Values estimated by a neural network for possibly hypothetical materials (not simulated directly):

Within ML-r2SCAN, Nb3Ru2Ta [Cmmm, no. 65] is found to have a maximum phonon gap of 0 cm-1.